Compound  Functional  Remark  Electron barrier from the first layer into the second [eV]
Y<sub>0.5</sub>Bi<sub>0.5</sub>Sc<sub>0.5</sub>In<sub>0.5</sub>O<sub>3</sub>/SrZr<sub>0.25</sub>Sn<sub>0.75</sub>O<sub>3</sub> heterostructure, (001) orientation, at the in-plane lattice constant of Ba<sub>0.5</sub>Pb<sub>0.5</sub>TiO<sub>3</sub>  an ML model of a dielectric-dependent hybrid with spin–orbit coupling  this method failed a lab check  -0.24
PbHfO<sub>3</sub>/Sr<sub>0.5</sub>Ca<sub>0.5</sub>ZrO<sub>3</sub> heterostructure, (001) orientation, at the in-plane lattice constant of Sr<sub>0.5</sub>Pb<sub>0.5</sub>SnO<sub>3</sub>  an ML model of a dielectric-dependent hybrid with spin–orbit coupling  this method failed a lab check  1.34
KTaO<sub>3</sub>/Ca<sub>0.5</sub>Pb<sub>0.5</sub>TiO<sub>3</sub> heterostructure, (001) orientation, at the in-plane lattice constant of NaNbO<sub>3</sub>  an ML model of a dielectric-dependent hybrid with spin–orbit coupling  this method failed a lab check  0.01
K<sub>0.5</sub>Na<sub>0.5</sub>Ta<sub>0.5</sub>Nb<sub>0.5</sub>O<sub>3</sub>/SrZr<sub>0.75</sub>Ti<sub>0.25</sub>O<sub>3</sub> heterostructure, (001) orientation, at the in-plane lattice constant of PrScO<sub>3</sub>  an ML model of a dielectric-dependent hybrid with spin–orbit coupling  this method failed a lab check  1.12
NaTaO<sub>3</sub>/LaGa<sub>0.75</sub>Sc<sub>0.25</sub>O<sub>3</sub> heterostructure, (001) orientation, at the in-plane lattice constant of AgNbO<sub>3</sub>  an ML model of a dielectric-dependent hybrid with spin–orbit coupling  this method failed a lab check  2.34
β-Al<sub>0.5</sub>Ga<sub>1.5</sub>O<sub>3</sub>/β-Al<sub>1.25</sub>Ga<sub>0.75</sub>O<sub>3</sub> heterostructure, (−201) orientation, at the in-plane lattice constant of β-Ga<sub>2</sub>O<sub>3</sub>  an ML model of a dielectric-dependent hybrid with spin–orbit coupling  this method failed a lab check  0.69
Ba0.5Sr0.5Sn0.5Ti0.5O3/AgSbO3 on LaAl0.75Sc0.25O3(001)  an ML model of a dielectric-dependent hybrid with spin–orbit coupling  this method failed a lab check  -3.17
LaAl<sub>0.25</sub>Y<sub>0.75</sub>O<sub>3</sub>/Ba<sub>0.5</sub>Ca<sub>0.5</sub>TiO<sub>3</sub> heterostructure, (001) orientation, at the in-plane lattice constant of La<sub>0.5</sub>Y<sub>0.5</sub>ScO<sub>3</sub>  an ML model of a dielectric-dependent hybrid with spin–orbit coupling  this method failed a lab check  -3.18
BaHf0.75Ti0.25O3/KNbO3 on KTa0.75Nb0.25O3(001)  an ML model of a dielectric-dependent hybrid with spin–orbit coupling  this method failed a lab check  -1.38
β-Al<sub>0.75</sub>In<sub>0.25</sub>GaO<sub>3</sub>/β-Al<sub>1.5</sub>In<sub>0.25</sub>Ga<sub>0.25</sub>O<sub>3</sub> heterostructure, (001) orientation, at the in-plane lattice constant of β-Ga<sub>2</sub>O<sub>3</sub>  an ML model of a dielectric-dependent hybrid with spin–orbit coupling  this method failed a lab check  0.43
SrZr0.75Sn0.25O3/PbSn0.75Ti0.25O3 on SrTiO3(001)  an ML model of a dielectric-dependent hybrid with spin–orbit coupling  this method failed a lab check  -1.86
β-Al<sub>1.25</sub>In<sub>0.25</sub>Ga<sub>0.5</sub>O<sub>3</sub>/β-AlIn<sub>0.25</sub>Ga<sub>0.75</sub>O<sub>3</sub> heterostructure, (010) orientation, at the in-plane lattice constant of β-Ga<sub>2</sub>O<sub>3</sub>  an ML model of a dielectric-dependent hybrid with spin–orbit coupling  this method failed a lab check  -0.13
NaTaO<sub>3</sub>/PbZr<sub>0.25</sub>Ge<sub>0.75</sub>O<sub>3</sub> heterostructure, (001) orientation, at the in-plane lattice constant of CaTiO<sub>3</sub>  an ML model of a dielectric-dependent hybrid with spin–orbit coupling  this method failed a lab check  -0.06
β-Al<sub>0.5</sub>In<sub>0.5</sub>GaO<sub>3</sub>/β-Al<sub>0.5</sub>Ga<sub>1.5</sub>O<sub>3</sub> heterostructure, (010) orientation, at the in-plane lattice constant of β-Al<sub>1.25</sub>Ga<sub>0.75</sub>O<sub>3</sub>  an ML model of a dielectric-dependent hybrid with spin–orbit coupling  this method failed a lab check  0.75
CaZrO<sub>3</sub>/KTa<sub>0.25</sub>Nb<sub>0.75</sub>O<sub>3</sub> heterostructure, (001) orientation, at the in-plane lattice constant of La<sub>0.5</sub>Bi<sub>0.5</sub>AlO<sub>3</sub>  an ML model of a dielectric-dependent hybrid with spin–orbit coupling  this method failed a lab check  -2.84
YScO3/K0.5Ag0.5SbO3 on BaTiO3(001)  an ML model of a dielectric-dependent hybrid with spin–orbit coupling  this method failed a lab check  -4.04
β-In<sub>0.5</sub>Ga<sub>1.5</sub>O<sub>3</sub>/β-AlIn<sub>0.25</sub>Ga<sub>0.75</sub>O<sub>3</sub> heterostructure, (010) orientation, at the in-plane lattice constant of β-Al<sub>0.25</sub>Ga<sub>1.75</sub>O<sub>3</sub>  an ML model of a dielectric-dependent hybrid with spin–orbit coupling  this method failed a lab check  1.16
Sr0.5Pb0.5SnO3/PbZrO3 on LaIn0.5Lu0.5O3(001)  an ML model of a dielectric-dependent hybrid with spin–orbit coupling  this method failed a lab check  0.72
LaGaO<sub>3</sub>/AgTaO<sub>3</sub> heterostructure, (001) orientation, at the in-plane lattice constant of PbZr<sub>0.25</sub>Sn<sub>0.75</sub>O<sub>3</sub>  an ML model of a dielectric-dependent hybrid with spin–orbit coupling  this method failed a lab check  -1.43
Ba<sub>0.5</sub>Sr<sub>0.5</sub>TiO<sub>3</sub>/K<sub>0.5</sub>Ag<sub>0.5</sub>TaO<sub>3</sub> heterostructure, (001) orientation, at the in-plane lattice constant of SrZrO<sub>3</sub>  an ML model of a dielectric-dependent hybrid with spin–orbit coupling  this method failed a lab check  0.25
SrZr<sub>0.25</sub>Hf<sub>0.75</sub>O<sub>3</sub>/Ba<sub>0.5</sub>Sr<sub>0.5</sub>HfO<sub>3</sub> heterostructure, (001) orientation, at the in-plane lattice constant of SrTiO<sub>3</sub>  an ML model of a dielectric-dependent hybrid with spin–orbit coupling  this method failed a lab check  -0.26
β-AlGaO3/β-Al0.75In0.25GaO3 on β-Ga2O3(−201)  an ML model of a dielectric-dependent hybrid with spin–orbit coupling  this method failed a lab check  -0.29
β-AlGaO3/β-AlIn0.25Ga0.75O3 on β-Al0.75In0.25GaO3(010)  an ML model of a dielectric-dependent hybrid with spin–orbit coupling  this method failed a lab check  -0.48
K<sub>0.5</sub>Ag<sub>0.5</sub>NbO<sub>3</sub>/SrSn<sub>0.75</sub>Ge<sub>0.25</sub>O<sub>3</sub> heterostructure, (001) orientation, at the in-plane lattice constant of PrScO<sub>3</sub>  an ML model of a dielectric-dependent hybrid with spin–orbit coupling  this method failed a lab check  0.43
La<sub>0.5</sub>Y<sub>0.5</sub>LuO<sub>3</sub>/NaSbO<sub>3</sub> heterostructure, (001) orientation, at the in-plane lattice constant of PrScO<sub>3</sub>  an ML model of a dielectric-dependent hybrid with spin–orbit coupling  this method failed a lab check  -4.04
KTaO<sub>3</sub>/NaSbO<sub>3</sub> heterostructure, (001) orientation, at the in-plane lattice constant of SrTiO<sub>3</sub>  an ML model of a dielectric-dependent hybrid with spin–orbit coupling  this method failed a lab check  -1.04
PbTiO<sub>3</sub>/Y<sub>0.5</sub>Bi<sub>0.5</sub>ScO<sub>3</sub> heterostructure, (001) orientation, at the in-plane lattice constant of PbSnO<sub>3</sub>  an ML model of a dielectric-dependent hybrid with spin–orbit coupling  this method failed a lab check  1.49
β-InBiO<sub>3</sub>/β-AlIn<sub>0.5</sub>Ga<sub>0.5</sub>O<sub>3</sub> heterostructure, (−201) orientation, at the in-plane lattice constant of β-Al<sub>0.25</sub>Ga<sub>1.75</sub>O<sub>3</sub>  an ML model of a dielectric-dependent hybrid with spin–orbit coupling  this method failed a lab check  0.38
β-Al<sub>1.5</sub>In<sub>0.5</sub>O<sub>3</sub>/β-Al<sub>0.5</sub>In<sub>0.25</sub>Ga<sub>1.25</sub>O<sub>3</sub> heterostructure, (010) orientation, at the in-plane lattice constant of β-Al<sub>1.25</sub>In<sub>0.25</sub>Ga<sub>0.5</sub>O<sub>3</sub>  an ML model of a dielectric-dependent hybrid with spin–orbit coupling  this method failed a lab check  -0.57
β-In<sub>0.25</sub>Ga<sub>1.75</sub>O<sub>3</sub>/β-Al<sub>1.5</sub>Ga<sub>0.5</sub>O<sub>3</sub> heterostructure, (−201) orientation, at the in-plane lattice constant of β-Al<sub>1.25</sub>In<sub>0.25</sub>Ga<sub>0.5</sub>O<sub>3</sub>  an ML model of a dielectric-dependent hybrid with spin–orbit coupling  this method failed a lab check  1.31
SrZr<sub>0.25</sub>Hf<sub>0.75</sub>O<sub>3</sub>/Y<sub>0.5</sub>Bi<sub>0.5</sub>ScO<sub>3</sub> heterostructure, (001) orientation, at the in-plane lattice constant of Ba<sub>0.5</sub>Ca<sub>0.5</sub>HfO<sub>3</sub>  an ML model of a dielectric-dependent hybrid with spin–orbit coupling  this method failed a lab check  -0.79
β-AlGaO<sub>3</sub>/β-Y<sub>1.5</sub>Lu<sub>0.5</sub>Te<sub>3</sub> heterostructure, (010) orientation, at the in-plane lattice constant of β-Al<sub>1.25</sub>Ga<sub>0.75</sub>O<sub>3</sub>  an ML model of a dielectric-dependent hybrid with spin–orbit coupling  this method failed a lab check  -1.00